Estimates, from a fitted model

ML-estimated volume per atom [Å^3]:
Ir3P8O8 = 13.90
Sr2Nd2Mn2Zn2O11 = 11.90
EuTbTe = 32.2
NdGaOSe2 = 20.9
Ca3RuC12IO12 = 17.03
SmTlS = 25.8
Ba4OsAu2O4F12 = 16.52
H5Te6Cs2OF = 26.1
LaCo6Sn6 = 17.42
Ge2LiPt = 15.87
Bi2H7B7P2IF = 15.33
Ga6Ni3Au = 14.68
LaGdNi6 = 15.28
C7Li9GdCl2Y (space group C2/m, No. 12) = 13.40
K2TiGe3H2O10 = 13.39
Sm6FeSe2 = 26.2
VSiGe = 13.91
MgZn = 17.87
Sm6Mn2Al4C5O27 = 11.20
RbSb2AsO8 = 15.01
ZrInGaRh = 17.76
NaAl5MgAs4H10O24 = 9.35
HoSn2Ru3 = 17.87
CsTlSe = 38.1
CdTe0.95Pt0.05 (space group F-43m, No. 216) = 32.9
KGaSbH2O4F3 = 12.51
H3C5Cl2O2 = 13.04
EuAgAs4O12 (space group P21/c, No. 14) = 13.73
ScSi2Te2 (space group I4/mmm, No. 139) = 24.4
Rb6PbCl8 = 35.0
CdScBr3 = 29.2
RbCu3Bi2Se5 = 24.9